Calculated results with some random noise added

approximate HSE06 run on 3C-SiC in F-43m, substitutional Al on the Si site and the C-on-Si substitution side by side (remark: Al_Si(0) may not be converged) finished: binding energy (positive if they attract) (Al_Si(0) + C_Si(0) + h⁺ → Al_Si–C_Si(+1)) = 0.59 eV